Surrogate-model predictions

compound & space group & system & functional & remark & result \\
\hline
diamond cubic Si & - & (Feᵢ–Cᵢ) defect complex & ML-predicted HSE06 & shallow levels aren't counted & (0/-1) defect level above the top of the valence band 1.04 eV \\
alpha-Al2O3 & R-3c & As on Al's site next to P on Al's site & estimated HSE06 & - & E_bind (> 0 is attractive) for As_Al (q = 0) + P_Al (q = +2) -> (As_Al-P_Al) (q = +2) 0.66 eV \\
quartz (SiO₂) & #154 & (Li_Si–Al_Si) defect complex & estimated HSE06 & - & E_bind (> 0 is attractive) for Fermi level at the conduction band minimum -2.41 eV \\